Surrogate-model predictions

crystal, theory, remark, ideal work of separation [J/m^2]
monoclinic Pd5B2(100) on a hafnium oxide (010) (Pbca) substrate, ML-estimated r²SCAN+rVV10, this method failed a lab check: work of separation, 1.66
Pm-3m SrHg(100) on Pnma LaScO3(001), ML-estimated r²SCAN+rVV10, this method failed a lab check: work of separation, 0.99
tetragonal silver indium telluride (110) on a cubic boron phosphide (110) substrate, ML-estimated r²SCAN+rVV10, -, 0.83
tetragonal hafnium oxide (101) on a cubic Na3OCl(110) substrate, ML-estimated r²SCAN+rVV10, -, 0.54
Im-3m Na(111) on Pm-3m PaIr3(110), ML-estimated r²SCAN+rVV10, -, 2.14
cubic HoTl(110) on a hexagonal magnesium telluride (11-20) substrate, ML-estimated r²SCAN+rVV10, this method failed a lab check: work of separation, 0.85
orthorhombic Zr2Se(010) on a cubic iridium(111) substrate, ML-estimated r²SCAN+rVV10, -, 4.56
hexagonal vanadium diboride (10-11) on an orthorhombic zirconium disilicide (010) substrate, ML-estimated r²SCAN+rVV10, -, 3.01
hexagonal Zr5Si3(0001) on a hexagonal Sc5Ge3(0001) substrate, ML-estimated r²SCAN+rVV10, -, 3.56
P21/m TaS3(10-1) on Pnma NiGe(101), ML-estimated r²SCAN+rVV10, -, 0.83
cubic platinum(111) on a cubic PdGa(111) substrate, ML-estimated r²SCAN+rVV10, -, 3.27
cubic strontium titanate (110) on a cubic zinc telluride (110) substrate, ML-estimated r²SCAN+rVV10, -, 0.41